The numbers that follow are not calculations or measurements: all are machine-learned estimates of what the specified method would give. Some random noise has been added.

The predicted pair binding energy for neutral defects (energy cost of separating the pair) for barium incorporated on the indium sublattice next to selenium incorporated on the arsenic sublattice in CuAu-I ordered GaInAs2 (P-4m2, alloy in an ordered configuration), using estimated HSE06, is about 1.6 eV.
If estimated HSE06 is used for interstitial Ag next to interstitial O in wurtzite GaN (P63mc), the resulting complex binding energy (> 0 is attractive) for neutral pair from neutral constituents is 2.65 eV.
The estimated HSE06 data give the binding energy Eb for neutral defects (positive = bound) for Bi on O's site next to Zn on In's site in bixbyite In2O3 (Ia-3) as 2.5 eV.
With the estimated HSE06 functional, the binding energy (positive if they attract) (between neutral defects) for a B atom occupying a Ga lattice site complexed with an interstitial H atom in CuAu-I ordered InGaAs₂ (P4̄m2, tetragonal, ordered alloy) works out to 0.7 eV.
With the estimated HSE06 functional, the binding energy (positive if they attract) (between neutral defects) for Si on As's site next to Ta on B's site in cubic BAs (F-43m) works out to about 1.6 eV.
Based on estimated HSE06, the complex binding energy (neutral defects, positive if bound) for substitutional phosphorus on the scandium site complexed with a vacancy on the scandium sublattice (PSc–VSc) in cubic Sc2O3 (No. 206) is estimated at 6.5 eV.
With estimated HSE06, the binding energy (positive if they attract) (between neutral defects) for an Alᵢ-Tiᵢ pair in zinc-blende ZnTe is about 1.13 eV.
Q: What is the estimated HSE06 complex binding energy (positive if bound) for neutral pair from neutral constituents for P on Sc's site next to interstitial Ru in cubic Sc2O3 (Ia-3)? A: 2.51 eV.
For the Na(i)–H(i) pair in tetragonal SrTiO3, the E_b for neutral pair from neutral constituents (energy cost of separating the pair) at the estimated HSE06 level of theory is 0.69 eV.
Evaluating the binding energy of the complex (neutral defects, energy cost of separating the pair) for a substitutional Pt impurity at the Sc site adjacent to a substitutional Ru impurity at the Sc site (Pt_Sc–Ru_Sc) in cubic scandium oxide with estimated HSE06 gives -0.16 eV.
